Machine-learning estimates, not calculations

formula, theory, remark, result
SrMoO4(001) (scheelite type)–Bi(0001) interface, ML-r2SCAN+rVV10, this method failed a lab check: a work of adhesion's change between two substrates, ideal work of separation (W_sep) 0.28 J/m^2
orthorhombic Cu3Ge(001) with a fcc Au(110) overlayer, ML-r2SCAN+rVV10, -, separation work 2.63 J/m^2
rhombohedral NaInSe2(01-12) with an antiperovskite Ti3InN(100) overlayer, ML-r2SCAN+rVV10, this method failed a lab check: work of separation, separation work 2.18 J/m^2
trigonal Ag2BaS2(0001) with a CsCl-type NdCd(100) overlayer, ML-r2SCAN+rVV10, this method failed a lab check: work of separation, separation work 1.98 J/m^2
Heusler Co2MnGe(110) with a tetragonal V3B2(201) overlayer, ML-r2SCAN+rVV10, -, separation work 5.23 J/m^2
hexagonal WN(0001) with a CsCl-type TbZn(111) overlayer, ML-r2SCAN+rVV10, -, separation work 4.64 J/m^2
Li2O(111) (antifluorite type)–Mg(0001) interface, ML-r2SCAN+rVV10, this method failed a lab check: a work of adhesion's change between two substrates, ideal work of separation (W_sep) 0.28 J/m^2
orthorhombic ScGe(001) with a tetragonal Hf3Si2(111) overlayer, ML-r2SCAN+rVV10, -, separation work 2.83 J/m^2
Fm-3m InTe(100) on Pm-3m SrMg(110), ML-r2SCAN+rVV10, -, separation work 1.43 J/m^2
orthorhombic PtGe(101) with a hexagonal Ru(10-10) overlayer, ML-r2SCAN+rVV10, -, separation work 4.04 J/m^2
cubic Ir(100) with a tetragonal Ta2Ni(101) overlayer, ML-r2SCAN+rVV10, -, separation work 6.25 J/m^2
B27-TiB(001) with a monoclinic Ni3Sn4(001) overlayer, ML-r2SCAN+rVV10, -, separation work 3.37 J/m^2
Fm-3m Pd(100) on Pnma PbCl2(001), ML-r2SCAN+rVV10, this method failed a lab check: work of separation, separation work 1.02 J/m^2
monoclinic TiO(201) with a fcc Cu(110) overlayer, ML-r2SCAN+rVV10, -, separation work 2.39 J/m^2
fcc Ni(100) with a rock-salt NdTe(100) overlayer, ML-r2SCAN+rVV10, -, separation work 2.43 J/m^2
Mo-terminated Mo2B(001) (CuAl2 type)–Pb(111) interface, ML-r2SCAN+rVV10, "this method has passed no lab check, and failed one on pairs that react", ideal work of separation (W_sep) 2.53 J/m^2
Pm-3m Ti3AlN(110) on Im-3m Li(100), ML-r2SCAN+rVV10, -, separation work 2.11 J/m^2
cubic SrO(100) with a cubic Cu3TaSe4(100) overlayer, ML-r2SCAN+rVV10, -, separation work 0.92 J/m^2
P6/mmm MgB2(0001) on Im-3m Na(111), ML-r2SCAN+rVV10, -, separation work 1.92 J/m^2
monoclinic As2Te3(001) with a tetragonal Cr5B3(112) overlayer, ML-r2SCAN+rVV10, this method failed a lab check: work of separation, separation work 3.11 J/m^2
rhombohedral InF3(01-12) with a cubic YH2(110) overlayer, ML-r2SCAN+rVV10, this method failed a lab check: work of separation, separation work 3.26 J/m^2
orthorhombic CuTe(001) with a rhombohedral Zr3O(11-23) overlayer, ML-r2SCAN+rVV10, -, separation work 1.9 J/m^2
α-Ga(111) with a tetragonal CoPt(100) overlayer, ML-r2SCAN+rVV10, -, separation work 3.79 J/m^2
Fm-3m YB12(110) on R-3c Ba3W2O9(01-12), ML-r2SCAN+rVV10, this method failed a lab check: work of separation, separation work 1.19 J/m^2